Estimates for ideal, clean interfaces

Cd(0001) (P6₃/mmc) covered by LuMg(100) (Pm3̄m) by ML-r2SCAN+rVV10 -> work of interfacial separation 2.17 J/m2
RuAl(110) on a B₂O₃(011̄1) substrate by ML-r2SCAN+rVV10 (remark: this method failed a lab check: a work of adhesion's change between two substrates) -> work of separation (WoS) 0.61 J/m2
P63/mcm Zr5Si3(10-10) on P4/mmm TiAl(101) by ML-r2SCAN+rVV10 -> work of interfacial separation 3.45 J/m2
TiO₂(101) (P4₂/mnm) covered by MgAg(100) (Pm3̄m) by ML-r2SCAN+rVV10 (remark: this method failed a lab check: work of separation) -> work of interfacial separation 1.82 J/m2
ScVO₄(110) (I4₁/amd) covered by ThSe(100) (Fm3̄m) by ML-r2SCAN+rVV10 (remark: this method failed a lab check: work of separation) -> work of interfacial separation 1.66 J/m2
Cu(111) (Fm3̄m) covered by NbIr(101) (P4/mmm) by ML-r2SCAN+rVV10 -> work of interfacial separation 3.61 J/m2
Fe₄N(110) (Pm3̄m) covered by Be(101̄0) (P6₃/mmc) by ML-r2SCAN+rVV10 -> work of interfacial separation 4.1 J/m2
TiAl₃(101) (I4/mmm) covered by TaO₂(100) (P4₂/mnm) by ML-r2SCAN+rVV10 -> work of interfacial separation 2.05 J/m2